Estimates for ideal, clean interfaces

Crystal; Theory; Remark; Result
trirutile MgSb2O6(001)/cubic RuSi(100) interface; ML-estimated r2SCAN+rVV10; -; work of separation per unit area 3.59 J m-2
rhombohedral RbDyO2(0001)/orthorhombic CaSO4(100) interface; ML-estimated r2SCAN+rVV10; -; work of separation per unit area 0.35 J m-2
orthorhombic TiSi(210)/HfO2(001) (Pbca) interface; ML-estimated r2SCAN+rVV10; this method failed a lab check: work of separation; work of separation per unit area 2.15 J m-2
R-3m Ba2PCl(01-12) on Fm-3m BaO(100); ML-estimated r2SCAN+rVV10; -; work of separation per unit area 0.45 J m-2
P6/mmm ThNi2(0001) on P63/mmc Zn(0001); ML-estimated r2SCAN+rVV10; -; work of separation per unit area 3.14 J m-2
tetragonal Nb5Si3(100)/tetragonal Hf3Te2(001) interface; ML-estimated r2SCAN+rVV10; -; work of separation per unit area 1.54 J m-2
Pnma NiSi(001) on Pm-3m YbHg(100); ML-estimated r2SCAN+rVV10; -; work of separation per unit area 2.74 J m-2
cubic LaSb(100)/hexagonal AcCl3(10-10) interface; ML-estimated r2SCAN+rVV10; this method failed a lab check: work of separation; work of separation per unit area 0.38 J m-2
Re(0001) on LaAlO3(11−20) (rhombohedral perovskite structure); ML-estimated r2SCAN+rVV10; this method failed a lab check: a work of adhesion's change between two substrates; interface separation energy 1.48 J m-2
tetragonal TiAl3(101)/tetragonal Pt3Ge(101) interface; ML-estimated r2SCAN+rVV10; -; work of separation per unit area 4.04 J m-2
rhombohedral As(0001)/hexagonal LaSeF(0001) interface; ML-estimated r2SCAN+rVV10; this method failed a lab check: work of separation; work of separation per unit area 0.34 J m-2
α-Al(110)/tetragonal WSi2(001) interface; ML-estimated r2SCAN+rVV10; -; work of separation per unit area 2.55 J m-2
hexagonal Be(10-11)/orthorhombic BaCl2(001) interface; ML-estimated r2SCAN+rVV10; this method failed a lab check: work of separation; work of separation per unit area 0.44 J m-2
cubic NaBr(110)/tetragonal Bi2O2Se(103) interface; ML-estimated r2SCAN+rVV10; -; work of separation per unit area 0.39 J m-2
bcc Cs(100)/cubic LaZn(100) interface; ML-estimated r2SCAN+rVV10; -; work of separation per unit area 0.61 J m-2
hexagonal WS2(0001)/orthorhombic RuGa2(001) interface; ML-estimated r2SCAN+rVV10; -; work of separation per unit area 0.66 J m-2
C2/m SrBi2O4(100) on I-42m Cu2CdSiTe4(103); ML-estimated r2SCAN+rVV10; -; work of separation per unit area 0.37 J m-2
A15 W(100)/cubic Ca(100) interface; ML-estimated r2SCAN+rVV10; -; work of separation per unit area 2.53 J m-2
I4/m Zr5Te4(110) on Pm-3m PbTiO3(100); ML-estimated r2SCAN+rVV10; this method failed a lab check: work of separation; work of separation per unit area 1.45 J m-2
cubic ZrRu(111)/trigonal MgAl2C2(0001) interface; ML-estimated r2SCAN+rVV10; this method failed a lab check: work of separation; work of separation per unit area 2.76 J m-2
cubic MgSe2(100)/cubic ZnSe2(100) interface; ML-estimated r2SCAN+rVV10; -; work of separation per unit area 0.66 J m-2
Pm-3m BaMoO3(100) on P-6m2 MoC(10-10); ML-estimated r2SCAN+rVV10; -; work of separation per unit area 3.21 J m-2
cubic YB12(100)/TiAl3-type NbGa3(112) interface; ML-estimated r2SCAN+rVV10; -; work of separation per unit area 3.5 J m-2
α-W(111)/B3 BeTe(100) interface; ML-estimated r2SCAN+rVV10; this method failed a lab check: work of separation; work of separation per unit area 2.77 J m-2